Estimated by a model fitted to DFT

{"formula": "Heusler Co2MnGe(110)/monoclinic La2Si2O7(011)", "xc": "ML-predicted r2SCAN+rVV10", "remark": "this method failed a lab check: work of separation", "interface separation energy [J m⁻²]": 0.95}
{"formula": "Ta(110) on N-ended TaN(0001) (tungsten carbide structure)", "xc": "ML-predicted r2SCAN+rVV10", "remark": "this method has passed no lab check, and failed one on pairs that react", "work of interfacial separation per unit area [J m⁻²]": 6.57}
{"formula": "Pm-3m ScRh3(100) on R32 Ni3Se2(10-11)", "xc": "ML-predicted r2SCAN+rVV10", "interface separation energy [J m⁻²]": 2.62}
{"formula": "bcc Mo(110)/hexagonal Ti2GaC(10-10)", "xc": "ML-predicted r2SCAN+rVV10", "interface separation energy [J m⁻²]": 3.09}
{"formula": "tetragonal CoPt(100)/hexagonal Tm(0001)", "xc": "ML-predicted r2SCAN+rVV10", "interface separation energy [J m⁻²]": 4.98}
{"formula": "cementite-type Cr3C(011)/cubic CdF2(110)", "xc": "ML-predicted r2SCAN+rVV10", "remark": "this method failed a lab check: work of separation", "interface separation energy [J m⁻²]": 2.22}
{"formula": "bcc Li(100)/L12 NbIr3(100)", "xc": "ML-predicted r2SCAN+rVV10", "interface separation energy [J m⁻²]": 3.37}
{"formula": "L12 VIr3(100)/fcc Au(111)", "xc": "ML-predicted r2SCAN+rVV10", "interface separation energy [J m⁻²]": 4.05}
{"formula": "tetragonal Mn2Au(001)/hexagonal Zr5Si3(10-10)", "xc": "ML-predicted r2SCAN+rVV10", "interface separation energy [J m⁻²]": 3.24}
{"formula": "rhombohedral CuRhO2(01-12)/tetragonal AlInAs2(100) [zincblende (110)]", "xc": "ML-predicted r2SCAN+rVV10", "interface separation energy [J m⁻²]": 2}
{"formula": "monoclinic TaSe3(001)/bcc Nb(110)", "xc": "ML-predicted r2SCAN+rVV10", "interface separation energy [J m⁻²]": 2.62}
{"formula": "cubic V3Sb(100)/cubic LaH2(111)", "xc": "ML-predicted r2SCAN+rVV10", "interface separation energy [J m⁻²]": 2.01}
{"formula": "fcc Cu(100)/hexagonal BaAgSb(10-12)", "xc": "ML-predicted r2SCAN+rVV10", "remark": "this method failed a lab check: work of separation", "interface separation energy [J m⁻²]": 1.71}
{"formula": "Co(0001) on NiSi(011) (MnP structure)", "xc": "ML-predicted r2SCAN+rVV10", "remark": "this method has passed no lab check, and failed one on pairs that react", "work of interfacial separation per unit area [J m⁻²]": 3.53}
{"formula": "hexagonal Mg(10-11)/trigonal Ti2O(01-11)", "xc": "ML-predicted r2SCAN+rVV10", "interface separation energy [J m⁻²]": 1.87}
{"formula": "cubic ZrN(100)/rhombohedral MgCN2(01-12)", "xc": "ML-predicted r2SCAN+rVV10", "remark": "this method failed a lab check: work of separation", "interface separation energy [J m⁻²]": 1.44}
{"formula": "orthorhombic ZrSi(001)/hexagonal CuS(0001)", "xc": "ML-predicted r2SCAN+rVV10", "interface separation energy [J m⁻²]": 2.21}
{"formula": "cubic CoSi(110)/WC-type MoP(10-11)", "xc": "ML-predicted r2SCAN+rVV10", "interface separation energy [J m⁻²]": 3.37}
{"formula": "TiC(001) covered by Li(110)", "xc": "ML-predicted r2SCAN+rVV10", "remark": "this method has passed no lab check, and failed one on pairs that react", "work of interfacial separation per unit area [J m⁻²]": 1.78}
{"formula": "cubic TiC(100)/δ-ZnCl2(100)", "xc": "ML-predicted r2SCAN+rVV10", "remark": "this method failed a lab check: work of separation", "interface separation energy [J m⁻²]": 0.74}
{"formula": "orthorhombic ScGe(001)/fcc Cu(110)", "xc": "ML-predicted r2SCAN+rVV10", "interface separation energy [J m⁻²]": 2.52}
{"formula": "tetragonal Ti5Se4(100)/Cu3Au-type PaIr3(110)", "xc": "ML-predicted r2SCAN+rVV10", "interface separation energy [J m⁻²]": 2.65}
{"formula": "cubic HfN(100)/cubic V3Sb(110)", "xc": "ML-predicted r2SCAN+rVV10", "interface separation energy [J m⁻²]": 4.18}
{"formula": "Fm-3m BaO(100) on Pca21 Bi2MoO6(100)", "xc": "ML-predicted r2SCAN+rVV10", "interface separation energy [J m⁻²]": 0.83}